Surrogate-model predictions

Formula & Functional & Remark & Result \\
\hline
P4/mbm Ta3B2(111) on I-42d MgSiAs2(110) & ML-predicted r²SCAN+rVV10 & this method failed a lab check: work of separation & work of interfacial separation 2.76 J/m2 \\
P-3m1 CaMg2Sb2(0001) on Pnma BaCu2S2(001) & ML-predicted r²SCAN+rVV10 & - & work of interfacial separation 1.3 J/m2 \\
Hf(0001) on NaTaO3(120) (orthorhombic perovskite structure) & ML-predicted r²SCAN+rVV10 & this method failed a lab check: a work of adhesion's change between two substrates & work of separation (WoS) 2.37 J/m2 \\
cubic ZrW$_2$(110) with a hexagonal Ti(10$\bar{1}$1) overlayer & ML-predicted r²SCAN+rVV10 & - & work of interfacial separation 5.1 J/m2 \\
hexagonal Tl(10$\bar{1}$0) with an orthorhombic Ag$_3$Sn(100) overlayer & ML-predicted r²SCAN+rVV10 & - & work of interfacial separation 1.12 J/m2 \\
rhombohedral AlF$_3$(01$\bar{1}$2) with a tetragonal MgTa$_2$O$_6$(101) overlayer & ML-predicted r²SCAN+rVV10 & - & work of interfacial separation 1.23 J/m2 \\
Im-3m K(111) on P63/mmc Tb(10-11) & ML-predicted r²SCAN+rVV10 & - & work of interfacial separation 0.52 J/m2 \\
rhombohedral RbTmS$_2$(0001) with a cubic ZnAl$_2$S$_4$(110) overlayer & ML-predicted r²SCAN+rVV10 & - & work of interfacial separation 0.35 J/m2 \\
CoAl(110) coating on Ti-terminated orthorhombic perovskite-type CaTiO$_3$(010) & ML-predicted r²SCAN+rVV10 & this method failed a lab check: a work of adhesion's change between two substrates & work of separation (WoS) 1.56 J/m2 \\
trigonal Nd$_2$O$_3$(01$\bar{1}$1) with a cubic Ag(110) overlayer & ML-predicted r²SCAN+rVV10 & this method failed a lab check: work of separation & work of interfacial separation 0.87 J/m2 \\
rhombohedral AlF$_3$(0001) with a trigonal MgI$_2$(0001) overlayer & ML-predicted r²SCAN+rVV10 & - & work of interfacial separation 0.17 J/m2 \\
P63/mmc Hf(10-11) on Fm-3m YP(100) & ML-predicted r²SCAN+rVV10 & - & work of interfacial separation 2.27 J/m2 \\